Surrogate-model predictions

* silicon, palladium–vacancy pair: ML-DFT-HSE06 (remark: shallow levels aren't counted) transition level above valence band (-1/-2) 0.82 eV
* 3C-SiC (space group F-43m), Al on Si's site next to interstitial Mn: ML-estimated DFT-HSE06 (remark: shallow levels aren't counted) transition level above valence band (+1/0) 1.65 eV
* zinc(II) oxide, carbon replacing oxygen adjacent to an interstitial chlorine atom: surrogate DFT-HSE06 (remark: shallow levels aren't counted) transition level above valence band (+1/0) 1.42 eV
* α-quartz silicon dioxide (space group P3₂21), aluminum replacing silicon adjacent to an interstitial carbon atom: ML-DFT-HSE06 (remark: shallow levels aren't counted) transition level above valence band (+1/0) 3.49 eV
* zinc-blende GaAs (space group F-43m), Al on Ga's site next to Ga on As's site: ML-DFT-HSE06 (remark: shallow levels aren't counted) transition level above valence band (-1/-2) 0.87 eV
* cassiterite (stannic oxide), zirconium replacing tin adjacent to an oxygen vacancy: ML-predicted DFT-HSE06 (remark: shallow levels aren't counted) transition level above valence band (+2/+1) 2.56 eV
* monoclinic ZrO2 (space group P21/c), Fe on Zr's site next to Y on Zr's site: ML-predicted DFT-HSE06 (remark: shallow levels aren't counted) transition level above valence band (-1/-2) 1.56 eV
* molybdenite (molybdenum(IV) sulfide) (space group P6₃/mmc), copper replacing molybdenum adjacent to titanium replacing molybdenum: ML-estimated DFT-HSE06 (remark: shallow levels aren't counted) transition level above valence band (-2/-3) 1.18 eV
* cubic dicopper oxide (space group Pn-3m), germanium replacing copper adjacent to lanthanum replacing copper: ML-estimated DFT-HSE06 (remark: shallow levels aren't counted) transition level above valence band (+3/+2) 0.53 eV
* aluminum nitride, interstitial iron atom adjacent to an interstitial manganese atom: ML-predicted DFT-HSE06 (remark: shallow levels aren't counted) transition level above valence band (+4/+3) 0.42 eV
* monoclinic IGZO (space group P2/m), aluminum replacing gallium adjacent to rhenium replacing zinc, ordered alloy: estimated DFT-HSE06 (remark: shallow levels aren't counted) transition level above valence band (+2/+1) 2.62 eV
* HfO2 (space group Pca21), Cu on Hf's site next to interstitial Hf: surrogate DFT-HSE06 (remark: shallow levels aren't counted) transition level above valence band (+3/+2) 1.05 eV